Within ML-r2SCAN+U, Ho2Co(SeO4)2(SnO3)2 (space group P-1) (300 K) is found to have a thermal-conductivity-weighted median phonon lifetime of 9 ps.

BrCaMgP (space group R$\bar{3}$m) was studied in ML-r2SCAN+rVV10 shifted to the HSE06 gap, where its threshold energy for direct absorption of 10 per micrometer equals 3.9 eV.

Ca6Si10Ni3Ag4 (space group Immm) was studied in ML-r2SCAN, where its absorptive part of the interband relative permittivity at 1 eV equals 21.

CuPtCoSe4 (space group Imma) was studied in ML-r2SCAN, where its spin polarization of the current equals 54 %.

Within ML-r2SCAN, Al$_{2}$BaSe$_{4}$ (space group Cccm) (at T = 300 K) is found to have a 50% quantile of the κ$_{L}$-weighted phonon frequency distribution of 44 cm⁻¹.

CrGeO$_{2}$Se$_{2}$ (space group C2/m) (at T = 300 K) was studied in ML-r2SCAN+rVV10, where its 90% quantile of the κ$_{L}$-weighted phonon frequency distribution equals 140 cm⁻¹.

Within ML-r2SCAN, GdPd$_{3}$Sc$_{2}$Si$_{4}$ (space group P2$_{1}$3) is found to have a reflectivity (650 nm) of 51 %.

Within ML-r2SCAN+rVV10, the cubic TiN (100)/tetragonal WSi$_{2}$ (101) interface is found to have a work function of TiN minus that of WSi$_{2}$ of -2.3 eV.

Sr3RhIn3Sn2 (space group P-62m) was studied in ML-r2SCAN, where its elastic stiffness constant C$_{44}$ equals 40 GPa.

Br$_{6}$GdSc (space group C2) was studied in ML-r2SCAN+U+rVV10, where its predicted minimum direct energy gap equals 3.4 eV.

Mg$_{2}$O$_{6}$SbY (space group R$\bar{3}$) was studied in ML-r2SCAN, where its constant-volume specific heat capacity at 298 K equals 0.53 J/(g K).

the rhombohedral RbErO$_{2}$ (0001)/cubic Mg$_{2}$Si (110) interface, coincidence cell 3 was studied in ML-r2SCAN+rVV10, where its closest atomic contact across the interface equals 3.7 angstrom.

Within ML-HSE06, Br$_{2}$Cl$_{4}$In$_{2}$U (space group C2/m) is found to have a predicted E$_{g}$^SOC of 2.8 eV.

Within ML-r2SCAN+rVV10 shifted to the HSE06 gap, CsSi3BP4 (space group P2_1/m, #11) is found to have a real refractive index (589 nm) of 3.0.

Fe$_{2}$MgPd$_{9}$ (space group P4/mmm) was studied in ML-r2SCAN, where its modulus of elasticity equals 161 GPa.

Cr2ZrSbGe8 (space group Cmmm) was studied in ML-r2SCAN+U, where its density of states at the Fermi level equals 0.29 per eV per atom.

Within ML-r2SCAN, NiVZn$_{2}$ (space group R$\bar{3}$m) is found to have a mean-field ordering temperature of 587 K.

Within ML-r2SCAN, CaIr$_{9}$Mg$_{2}$ (space group P6$_{3}$/mmc) is found to have a min(E$_{non}$-FM) − E$_{FM}$ of 1 meV per magnetic atom.

Within ML-r2SCAN, AuNi$_{4}$O$_{8}$ (space group F$\bar{4}$3m) is found to have a −Re(ε)/Im(ε) at a wavelength of 633 nm of 0.1.

Within ML-r2SCAN with spin–orbit coupling, Ag$_{3}$O$_{2}$Rb (space group Ibam) is found to have a spin splitting of the valence band of 0.0 meV.

Within ML-r2SCAN+rVV10, BiNaTi (space group I4/mmm) is found to have a calculated density of 6.1 g cm⁻³.

Within ML-r2SCAN+rVV10, Al$_{3}$CaGeTe$_{7}$ (space group P$\bar{4}$n2) is found to have a constant-volume specific heat capacity at 298 K of 0.26 J/(g K).

Au$_{3}$Nb$_{2}$ (space group I4/mmm) was studied in ML-r2SCAN, where its universal anisotropy index A^U equals 1.0.

CsLuBV3O11 (space group Pnma) was studied in ML-r2SCAN+U, where its largest sphere-integrated spin magnetic moment equals 0.9 μB.